At the ML-r2SCAN+rVV10 level, MoP (10-11)/NbRu (101) (remark: this method failed a lab check) shows a work of separation of 4.4 J m⁻².

According to ML-r2SCAN+rVV10, BiAlO3 (11-20)/CoGa (110) (remark: this method failed a lab check) has a work of separation of 1.8 J m⁻².

According to ML-r2SCAN+rVV10, InSe (0001) (P6_3/mmc)/SrGeO3 (10-1) (remark: this method failed a lab check) has a work of separation of 0.3 J m⁻².

According to ML-r2SCAN+rVV10, ScAs (100)/Th3P4 (100) (remark: this method failed a lab check) has a work of separation of 1.1 J m⁻².

At the ML-r2SCAN+rVV10 level, Ag (111)/ScCl3 (0001) (remark: this method failed a lab check) shows a work of separation of 0.3 J m⁻².

According to ML-r2SCAN+rVV10, MgSb2O6 (100)/AcCl3 (11-20), lattice match 2 (remark: this method failed a lab check) has a work of separation of 0.7 J m⁻².

According to ML-r2SCAN+rVV10, K2Te (111)/hexagonal CdSe (10-10) (remark: this method failed a lab check) has a work of separation of 0.4 J m⁻².

At the ML-r2SCAN+rVV10 level, Ti6O (10-10)/MgSe (100) (remark: this method failed a lab check) shows a work of separation of 1.6 J m⁻².

According to ML-r2SCAN+rVV10, Nb2O5 (100)/InGaAs2 (001) [zincblende (100)] (remark: this method failed a lab check) has a work of separation of 0.6 J m⁻².

At the ML-r2SCAN+rVV10 level, KBr (100)/Li2Te (110), lattice match 2 (remark: this method failed a lab check) shows a work of separation of 0.2 J m⁻².

According to ML-r2SCAN+rVV10, hexagonal La (0001)/Y6WO12 (11-20) (remark: this method failed a lab check) has a work of separation of 1.4 J m⁻².

According to ML-r2SCAN+rVV10, P63/mcm Y5Ge3(10-10) on I41md NbP(001), fit 3 (remark: this method failed a lab check) has a work of separation of 3.4 J m⁻².

According to ML-r2SCAN+rVV10, CsBr (110)/Cu2O (110) (remark: this method failed a lab check) has a work of separation of 0.8 J m⁻².

According to ML-r2SCAN+rVV10, rock-salt NbN (100)/rhombohedral Al2O3 (11-23), lattice match 2 (remark: this method failed a lab check) has a work of separation of 1.6 J m⁻².

According to ML-r2SCAN+rVV10, TiSe2 (0001)/Ba2Nb5O9 (001) (remark: this method failed a lab check) has a work of separation of 1.3 J m⁻².

At the ML-r2SCAN+rVV10 level, Ir3Si (001)/ZrSiSe (001) (remark: this method failed a lab check) shows a work of separation of 1.9 J m⁻².

According to ML-r2SCAN+rVV10, InGaO3 (0001)/BAs (110) (remark: this method failed a lab check) has a work of separation of 1.8 J m⁻².

At the ML-r2SCAN+rVV10 level, F-43m GaN(110) on Fm-3m CaTe(100) (remark: this method failed a lab check) shows a work of separation of 0.8 J m⁻².

According to ML-r2SCAN+rVV10, K2S3 (010)/AgCl (111) (remark: this method failed a lab check) has a work of separation of 0.9 J m⁻².

According to ML-r2SCAN+rVV10, MgH2 (100)/TiO2 (110) (P4_2/mnm) (remark: this method failed a lab check) has a work of separation of 1.2 J m⁻².

According to ML-r2SCAN+rVV10, RbAlF4 (100)/BeS (110) (remark: this method failed a lab check) has a work of separation of 0.5 J m⁻².

At the ML-r2SCAN+rVV10 level, Fm-3m CsF(110) on Pmn21 Cu2MgSiSe4(110) (remark: this method failed a lab check) shows a work of separation of 0.5 J m⁻².

At the ML-r2SCAN+rVV10 level, Fm-3m NaCl(110) on P63mc MgTe(10-10) (remark: this method failed a lab check) shows a work of separation of 0.4 J m⁻².

According to ML-r2SCAN+rVV10, P42/nmc ZrO2(001) on R-3m YOF(0001) (remark: this method failed a lab check) has a work of separation of 1.3 J m⁻².

According to ML-r2SCAN+rVV10, Ia-3 AgSbF6(100) on P63/mmc MoTe2(0001), fit 2 (remark: this method failed a lab check) has a work of separation of 0.3 J m⁻².

At the ML-r2SCAN+rVV10 level, TiTe2 (0001)/Cs2ZrCl6 (110), lattice match 2 (remark: this method failed a lab check) shows a work of separation of 0.2 J m⁻².

According to ML-r2SCAN+rVV10, RuAl (110)/MoB2 (01-12) (remark: this method failed a lab check) has a work of separation of 4.3 J m⁻².

According to ML-r2SCAN+rVV10, NaI (100)/monoclinic Ga2O3 (100) (remark: this method failed a lab check) has a work of separation of 0.3 J m⁻².

At the ML-r2SCAN+rVV10 level, Fm-3m Cu(100) on Pnma LaYO3(001), fit 3 (remark: this method failed a lab check) shows a work of separation of 1.4 J m⁻².

According to ML-r2SCAN+rVV10, TaSb2 (001)/AlInAs2 (001) [zincblende (100)] (remark: this method failed a lab check) has a work of separation of 1.7 J m⁻².

At the ML-r2SCAN+rVV10 level, LaMg3 (100)/CsN3 (110) (remark: this method failed a lab check) shows a work of separation of 0.3 J m⁻².

At the ML-r2SCAN+rVV10 level, P4/nmm TaMoN(001) on Pbcn CaNb2O6(100) (remark: this method failed a lab check) shows a work of separation of 0.9 J m⁻².